Task: estimate the ML model of a dielectric-dependent hybrid + SOC result for the BiYO₃/SrSnO₃ heterojunction, strained to SrTiO₃ (001) (remark: this method failed a lab check).
Answer: electron barrier from the first layer into the second -0.9 eV

Task: estimate the ML model of a dielectric-dependent hybrid + SOC result for the BiScO₃/AgTaO₃ heterojunction, strained to KNbO₃ (001) (remark: this method failed a lab check).
Answer: electron barrier from the first layer into the second -0.5 eV

Q: What does an ML model of a dielectric-dependent hybrid + SOC give for KNbO3/AgNbO3 on Ba0.5Pb0.5TiO3(001) (remark: this method failed a lab check)?
A: The electron barrier from the first layer into the second is 0.0 eV.

Q: What does an ML model of a dielectric-dependent hybrid + SOC give for the LaScO₃/K₀.₅Ag₀.₅Nb₀.₂₅Sb₀.₇₅O₃ heterojunction, strained to BaTiO₃ (001) (remark: this method failed a lab check)?
A: The electron barrier from the first layer into the second is -3.5 eV.

Task: estimate the ML model of a dielectric-dependent hybrid + SOC result for Sr0.5Ca0.5HfO3/KTaO3 on AgNbO3(001) (remark: this method failed a lab check).
Answer: electron barrier from the first layer into the second -2.5 eV

Task: estimate the ML model of a dielectric-dependent hybrid + SOC result for β-Al0.25Ga1.75O3/β-Ga2O3 on β-Al0.25In0.5Ga1.25O3(001) (remark: this method failed a lab check).
Answer: electron barrier from the first layer into the second -0.2 eV

Q: What does an ML model of a dielectric-dependent hybrid + SOC give for the Ba₀.₅Sr₀.₅HfO₃/PbZrO₃ heterojunction, strained to LaLuO₃ (001) (remark: this method failed a lab check)?
A: The electron barrier from the first layer into the second is -1.5 eV.

Task: estimate the ML model of a dielectric-dependent hybrid + SOC result for the YGaO₃/Na₀.₅Ag₀.₅SbO₃ heterojunction, strained to KTaO₃ (001) (remark: this method failed a lab check).
Answer: electron barrier from the first layer into the second -3.5 eV

Task: estimate the ML model of a dielectric-dependent hybrid + SOC result for the β-Al₀.₂₅In₀.₅Ga₁.₂₅O₃/β-Al₁.₂₅In₀.₂₅Ga₀.₅O₃ heterojunction, strained to β-Al₀.₇₅In₀.₂₅GaO₃ (001) (remark: this method failed a lab check).
Answer: electron barrier from the first layer into the second 0.8 eV

Q: What does an ML model of a dielectric-dependent hybrid + SOC give for Sr0.5Ca0.5ZrO3/Sr0.5Pb0.5Zr0.75Sn0.25O3 on Sr0.5Pb0.5Zr0.75Sn0.25O3(001) (remark: this method failed a lab check)?
A: The electron barrier from the first layer into the second is -0.4 eV.

Task: estimate the ML model of a dielectric-dependent hybrid + SOC result for the Ba₀.₅Sr₀.₅Hf₀.₂₅Ti₀.₇₅O₃/SrGeO₃ heterojunction, strained to La₀.₅Bi₀.₅ScO₃ (001) (remark: this method failed a lab check).
Answer: electron barrier from the first layer into the second -1.3 eV

Task: estimate the ML model of a dielectric-dependent hybrid + SOC result for NaTaO3/YSc0.25In0.75O3 on La0.5Y0.5AlO3(001) (remark: this method failed a lab check).
Answer: electron barrier from the first layer into the second 1.6 eV

Q: What does an ML model of a dielectric-dependent hybrid + SOC give for the SrSn₀.₂₅Ti₀.₇₅O₃/Ba₀.₅Sr₀.₅TiO₃ heterojunction, strained to KTaO₃ (001) (remark: this method failed a lab check)?
A: The electron barrier from the first layer into the second is -0.2 eV.

Q: What does an ML model of a dielectric-dependent hybrid + SOC give for β-Al0.25In0.25Ga1.5O3/β-Al1.25Ga0.75O3 on β-Al0.5Ga1.5O3(010) (remark: this method failed a lab check)?
A: The electron barrier from the first layer into the second is 1.4 eV.

Q: What does an ML model of a dielectric-dependent hybrid + SOC give for β-Al0.75Ga1.25O3/β-Al1.25In0.25Ga0.5O3 on β-Al0.5Ga1.5O3(001) (remark: this method failed a lab check)?
A: The electron barrier from the first layer into the second is 0.0 eV.

Task: estimate the ML model of a dielectric-dependent hybrid + SOC result for the Sr₀.₅Pb₀.₅SnO₃/SrHf₀.₇₅Ti₀.₂₅O₃ heterojunction, strained to SrZr₀.₂₅Ti₀.₇₅O₃ (001) (remark: this method failed a lab check).
Answer: electron barrier from the first layer into the second 0.7 eV

Q: What does an ML model of a dielectric-dependent hybrid + SOC give for the Sr₀.₅Pb₀.₅Zr₀.₇₅Ti₀.₂₅O₃/Ba₀.₅Sr₀.₅Zr₀.₅Ge₀.₅O₃ heterojunction, strained to SrTiO₃ (001) (remark: this method failed a lab check)?
A: The electron barrier from the first layer into the second is 1.7 eV.

Task: estimate the ML model of a dielectric-dependent hybrid + SOC result for the Ca₀.₅Pb₀.₅TiO₃/PbTiO₃ heterojunction, strained to LSAT (001) (remark: this method failed a lab check).
Answer: electron barrier from the first layer into the second -0.1 eV

Task: estimate the ML model of a dielectric-dependent hybrid + SOC result for the Ba₀.₅Pb₀.₅SnO₃/NaNbO₃ heterojunction, strained to Na₀.₅Ag₀.₅TaO₃ (001) (remark: this method failed a lab check).
Answer: electron barrier from the first layer into the second -0.1 eV

Q: What does an ML model of a dielectric-dependent hybrid + SOC give for the Ba₀.₅Pb₀.₅HfO₃/PbZrO₃ heterojunction, strained to SrHfO₃ (001) (remark: this method failed a lab check)?
A: The electron barrier from the first layer into the second is -0.5 eV.

Task: estimate the ML model of a dielectric-dependent hybrid + SOC result for the β-Ga₂O₃/β-Al₁.₂₅In₀.₅Ga₀.₂₅O₃ heterojunction, strained to β-Al₁.₅In₀.₅O₃ (010) (remark: this method failed a lab check).
Answer: electron barrier from the first layer into the second 0.4 eV

Task: estimate the ML model of a dielectric-dependent hybrid + SOC result for the SrZr₀.₂₅Hf₀.₇₅O₃/CaSnO₃ heterojunction, strained to PbSn₀.₅Ti₀.₅O₃ (001) (remark: this method failed a lab check).
Answer: electron barrier from the first layer into the second -1.8 eV

Q: What does an ML model of a dielectric-dependent hybrid + SOC give for K0.5Ag0.5NbO3/CaZrO3 on LaScO3(001) (remark: this method failed a lab check)?
A: The electron barrier from the first layer into the second is 2.6 eV.

Q: What does an ML model of a dielectric-dependent hybrid + SOC give for the SrZr₀.₂₅Hf₀.₇₅O₃/LaAl₀.₅Lu₀.₅O₃ heterojunction, strained to PbTiO₃ (001) (remark: this method failed a lab check)?
A: The electron barrier from the first layer into the second is 1.0 eV.

Task: estimate the ML model of a dielectric-dependent hybrid + SOC result for the SrHf₀.₇₅Ti₀.₂₅O₃/Ba₀.₅Sr₀.₅Zr₀.₇₅Sn₀.₂₅O₃ heterojunction, strained to La₀.₅Bi₀.₅ScO₃ (001) (remark: this method failed a lab check).
Answer: electron barrier from the first layer into the second 0.9 eV

Q: What does an ML model of a dielectric-dependent hybrid + SOC give for the LaScO₃/Sr₀.₅Pb₀.₅HfO₃ heterojunction, strained to YInO₃ (001) (remark: this method failed a lab check)?
A: The electron barrier from the first layer into the second is -1.4 eV.

Task: estimate the ML model of a dielectric-dependent hybrid + SOC result for the β-Al₀.₂₅Ga₁.₇₅O₃/β-Al₁.₂₅In₀.₂₅Ga₀.₅O₃ heterojunction, strained to β-In₀.₅Ga₁.₅O₃ (001) (remark: this method failed a lab check).
Answer: electron barrier from the first layer into the second 0.5 eV

Task: estimate the ML model of a dielectric-dependent hybrid + SOC result for the CaZr₀.₇₅Hf₀.₂₅O₃/SrGeO₃ heterojunction, strained to SrTiO₃ (001) (remark: this method failed a lab check).
Answer: electron barrier from the first layer into the second -3.6 eV

Task: estimate the ML model of a dielectric-dependent hybrid + SOC result for the KTa₀.₂₅Sb₀.₇₅O₃/LaAl₀.₂₅Sc₀.₇₅O₃ heterojunction, strained to CaZrO₃ (001) (remark: this method failed a lab check).
Answer: electron barrier from the first layer into the second 3.9 eV

Q: What does an ML model of a dielectric-dependent hybrid + SOC give for the LaGa₀.₂₅In₀.₇₅O₃/PbZr₀.₅Ti₀.₅O₃ heterojunction, strained to SrTiO₃ (001) (remark: this method failed a lab check)?
A: The electron barrier from the first layer into the second is -1.2 eV.

Task: estimate the ML model of a dielectric-dependent hybrid + SOC result for the K₀.₅Ag₀.₅NbO₃/KTa₀.₅Nb₀.₅O₃ heterojunction, strained to PrScO₃ (001) (remark: this method failed a lab check).
Answer: electron barrier from the first layer into the second 0.2 eV

Q: What does an ML model of a dielectric-dependent hybrid + SOC give for the K₀.₅Ag₀.₅NbO₃/Ba₀.₅Pb₀.₅Hf₀.₇₅Ti₀.₂₅O₃ heterojunction, strained to BaZr₀.₅Sn₀.₅O₃ (001) (remark: this method failed a lab check)?
A: The electron barrier from the first layer into the second is 1.2 eV.